Neural-network predictions for materials that may not exist (not first-principles results):

Pn-3m SiC2N4(100) on R-3m MgAl2Se4(0001) | ML-r²SCAN+rVV10 (remark: this method failed a lab check) | work of separation per unit area 0.15 J/m²
(111) antifluorite Na₂Te surface | ML-r2SCAN | E_vac − E_VBM 4.31 eV
La₅Si₂ (C2/c) | ML-r2SCAN | formation energy -0.49 eV atom⁻¹
As₂Se₃ (P2₁/c), substitutional O impurity at the Se site, in the growth that favours it most | ML-r²SCAN+rVV10 with HSE06 band edges (remark: further charges may be stable) | formation energy with the Fermi level at midgap 0.45 eV